The numbers that follow are not calculations or measurements: all are machine-learned estimates of what the specified method would give. Some random noise has been added.

Evaluating the binding energy of the complex (neutral pair from neutral constituents, isolated defects minus complex) for the P–Au complex (P_O–Au_Zn) in B4 ZnO with estimated HSE gives 1.6 eV.
For a defect pair of H in an interstitial position and Sb replacing N (H_i–Sb_N) in β-trisilicon tetranitride, the association energy for neutral pair from neutral constituents (energy cost of separating the pair) expected from estimated HSE is 0.1 eV.
Question: For the vacancy-Zr pair (V_O–Zrᵢ) in baddeleyite (zirconia), what is the complex binding energy (positive = bound) for neutral defects in estimated HSE? Answer: about 0.95 eV.
The binding energy (positive if they attract) (between neutral defects) that estimated HSE assigns to the (Sr_W–Co_i) defect complex in tungstenite (tungsten disulfide) (P63/mmc) is 1.4 eV.
The estimated HSE data give the binding energy (positive if they attract) (between neutral defects) for a H-on-O substitution paired with a Pt-on-Si substitution (H_O–Pt_Si) in sinoite (disilicon dinitride oxide) as about 4.25 eV.
